ML-HSE06 predicts that monoclinic Li<sub>2</sub>PaTiSe<sub>4</sub> in P2/m, #10 has an estimated band gap E<sub>g</sub> of 0.47 eV. ML-HSE06 predicts that monoclinic Ag<sub>12</sub>SeS<sub>3</sub>Cl<sub>4</sub> in P2/c, #13 has an estimated band gap E<sub>g</sub> of 1.46 eV. ML-HSE06 with spin-orbit coupling predicts that SrAl2SiSe6 in P1 has an estimated band gap E<sub>g</sub> of 3.35 eV. ML-HSE06 gives monoclinic MgInGaTe<sub>4</sub> in P2/m, #10 an estimated band gap E<sub>g</sub> of 0.96 eV. ML-HSE06 gives monoclinic Ga<sub>2</sub>SiO<sub>5</sub> in Cc, #9 an estimated band gap E<sub>g</sub> of 5.29 eV. ML-HSE06 gives rhombohedral SnGe<sub>3</sub>Te<sub>4</sub> in R3m, #160 an estimated band gap E<sub>g</sub> of 0.45 eV. ML-HSE06 gives rhombohedral CuMnTeS in R3m, #160 an estimated band gap E<sub>g</sub> of 0.00 eV. ML-HSE06 gives Pr3Ag3TiS8 in R-3m (remark: 4f levels left out) an estimated band gap E<sub>g</sub> of 1.80 eV.